Estimated by a model fitted to DFT

{"formula": "F-43m NiMnSb(111) on P63/mmc Sm(0001)", "xc": "ML-estimated r2SCAN+rVV10", "interface separation energy [J/m²]": 2.38}
{"formula": "Fm-3m LaSb(100) on I4/mcm BaTe2(100)", "xc": "ML-estimated r2SCAN+rVV10", "remark": "this method failed a lab check: work of separation", "interface separation energy [J/m²]": 0.65}
{"formula": "Fm-3m Cu(100) on I-42m Ag2ZnSnS4(001)", "xc": "ML-estimated r2SCAN+rVV10", "remark": "this method failed a lab check: work of separation", "interface separation energy [J/m²]": 1.33}
{"formula": "P6_3/mmc Ho(10-11)/Fm-3m TiN(100) interface", "xc": "ML-estimated r2SCAN+rVV10", "interface separation energy [J/m²]": 2.28}
{"formula": "Pm-3m HoMg(100)/Fm-3m ScSe(100) interface", "xc": "ML-estimated r2SCAN+rVV10", "interface separation energy [J/m²]": 1.75}
{"formula": "Fm-3m VH2(111)/P4/mmm PdHg(101) interface", "xc": "ML-estimated r2SCAN+rVV10", "interface separation energy [J/m²]": 1.71}
{"formula": "Im-3m Mo(110)/P-6m2 WN(10-12) interface", "xc": "ML-estimated r2SCAN+rVV10", "interface separation energy [J/m²]": 5.2}
{"formula": "P6/mmm LaGa2(10-12)/Pm-3n Nb3Sn(100) interface", "xc": "ML-estimated r2SCAN+rVV10", "interface separation energy [J/m²]": 2.89}
{"formula": "Pm-3n V3Ge(110)/Pm-3m SrHg(100) interface", "xc": "ML-estimated r2SCAN+rVV10", "interface separation energy [J/m²]": 2.62}
{"formula": "Cmce CoGe2(110) on P6/mmm SrPd5(10-10)", "xc": "ML-estimated r2SCAN+rVV10", "interface separation energy [J/m²]": 3.55}
{"formula": "I4/mmm WSi2(110)/Fm-3m NbC(100) interface", "xc": "ML-estimated r2SCAN+rVV10", "interface separation energy [J/m²]": 2.5}
{"formula": "P6_3/mmc Co(0001)/F-43m ZnS(110) interface", "xc": "ML-estimated r2SCAN+rVV10", "remark": "this method failed a lab check: work of separation", "interface separation energy [J/m²]": 1.56}
{"formula": "F-43m BN(100)/Fd-3m MgAl2O4(100) interface", "xc": "ML-estimated r2SCAN+rVV10", "interface separation energy [J/m²]": 3.21}
{"formula": "I4/mmm TiAl3(112)/Pmc2_1 AlGaN2(100) [wurtzite (11-20)] interface", "xc": "ML-estimated r2SCAN+rVV10", "remark": "this method failed a lab check: work of separation", "interface separation energy [J/m²]": 2.65}
{"formula": "Sc(0001) on RuB2(210) (ruthenium diboride structure)", "xc": "ML-estimated r2SCAN+rVV10", "remark": "this method has passed no lab check, and failed one on pairs that react", "work of interfacial separation per unit area [J/m²]": 4.38}
{"formula": "Pbcn W2C(101)/Pbcn MgTe2O5(010) interface", "xc": "ML-estimated r2SCAN+rVV10", "remark": "this method failed a lab check: work of separation", "interface separation energy [J/m²]": 2.46}
{"formula": "Pm-3m YbHg(110)/P4/mbm Ta3B2(110) interface", "xc": "ML-estimated r2SCAN+rVV10", "interface separation energy [J/m²]": 2.8}
{"formula": "P21/c Pd7Se2(10-1) on Pm-3m Ba3SnO(100)", "xc": "ML-estimated r2SCAN+rVV10", "interface separation energy [J/m²]": 2.22}
{"formula": "P63/mmc Mo2GaC(0001) on P4/mmm NbRu(110)", "xc": "ML-estimated r2SCAN+rVV10", "interface separation energy [J/m²]": 5.62}
{"formula": "Fm-3m LaSe(100)/R-3m KSmS2(10-14) interface", "xc": "ML-estimated r2SCAN+rVV10", "remark": "this method failed a lab check: work of separation", "interface separation energy [J/m²]": 1.16}
{"formula": "Fm-3m ScSb(100)/P4/mmm Ba2Nb5O9(001) interface", "xc": "ML-estimated r2SCAN+rVV10", "interface separation energy [J/m²]": 1.14}
{"formula": "Sb(0001) on YF3(111) (β-YF3 structure)", "xc": "ML-estimated r2SCAN+rVV10", "remark": "this method failed a lab check: a work of adhesion's change between two substrates", "work of interfacial separation per unit area [J/m²]": 0.28}
{"formula": "Ce(001)/MnP-type PdSi(111)", "xc": "ML-estimated r2SCAN+rVV10", "remark": "this method has passed no lab check, and failed one on pairs that react", "work of interfacial separation per unit area [J/m²]": 3.02}
{"formula": "Al(001) on CaTiO3(001) (orthorhombic perovskite structure)", "xc": "ML-estimated r2SCAN+rVV10", "remark": "this method failed a lab check: a work of adhesion's change between two substrates", "work of interfacial separation per unit area [J/m²]": 1.1}